To the reader: each result here is what a machine-learned model estimates the named functional would give, not a calculation or measurement. Some random noise has been added.

Checked the ML-estimated r2SCAN dopant segregation energy (best interface site relative to the semiconductor interior, negative if the interface is preferred) for the Si_Ge substitutional defect at the junction of NiSi2 (fluorite type) and Ge(110) (remark: an idealized interface) and got -0.1 eV.
What does ML-estimated r2SCAN give for the interface segregation energy of interstitial vanadium at the interface between Y (hcp) and Si(110) (remark: an idealized interface)? -2.9 eV.
As for the Zn_i defect at the boundary between Si(111) and a film of Zr2Cu (remark: an idealized interface), the dopant segregation energy (positive if the dopant prefers the semiconductor interior to every interface site) with ML-estimated r2SCAN comes out at -2.2 eV.
Modelling the Na_i defect sitting between the TiIr film and the Si(110) surface (remark: an idealized interface) with ML-estimated r2SCAN, one finds that the segregation energy (minimum dopant energy over interface sites minus its energy within the semiconductor) is about -1.43 eV.
Density functional theory with ML-estimated r2SCAN puts the interface segregation energy (lowest-energy interface site minus semiconductor bulk site) for W at an interstitial site at the boundary between Ge(001) and a film of LaRu2 (remark: an idealized interface) at -2.5 eV.
If you need the interface segregation energy (lowest-energy interface site minus semiconductor bulk site) for a substitutional Sb atom located at the SiGe(001)/IrSn2 (relaxed from COD 9009019) boundary (remark: an idealized interface), ML-estimated r2SCAN gives -1.0 eV.
ML-estimated r2SCAN predicts the best-site segregation energy for Sb on a host lattice site at the interface of SiGe(001) with an overlayer of amorphous Dy2O3 (remark: an idealized interface; a learned potential made the glass) to be about -0.4 eV.
Property: dopant segregation energy; system: an interface between CoSi2 and Ge(001) containing Zn occupying one Ge site (remark: an idealized interface); ML-estimated r2SCAN value: -0.8 eV.
Question: For substitutional Si at an interface site in the YSi/Ge(001) stack (remark: an idealized interface), what is the interface segregation energy (referenced to the dopant inside the semiconductor, negative if the best interface site attracts it) in ML-estimated r2SCAN? Answer: -0.3 eV.
The segregation energy (best interface site versus semiconductor bulk, negative values favour pile-up) that ML-estimated r2SCAN assigns to the Zr/Si(111) heterointerface hosting interstitial C (remark: an idealized interface) is about -3.0 eV.
Checked the ML-estimated r2SCAN interface segregation energy (lowest-energy interface site minus semiconductor bulk site) for Zn at an interstitial site where ScGe meets Si(001) (remark: an idealized interface) and got -1.79 eV.
According to ML-estimated r2SCAN, the minimum segregation energy (interface minus semiconductor interior, at the most favourable site) for Hf at an interstitial site placed at the ZrSi-on-Ge(110) interface (remark: an idealized interface) equals -3.36 eV.
The ML-estimated r2SCAN value of the best-site segregation energy (interface minus semiconductor interior) for the amorphous Hf0.7Ga0.3O1.85/SiGe3(001) heterointerface hosting Cl at an interstitial site (remark: an idealized interface; a learned potential made the glass) is about -3.2 eV.
ML-estimated r2SCAN predicts the segregation energy (best interface site versus semiconductor bulk, negative values favour pile-up) for the Ta_i defect at the interface of NiSi (MnP type) on SiGe(110) (remark: an idealized interface) to be -2.4 eV.
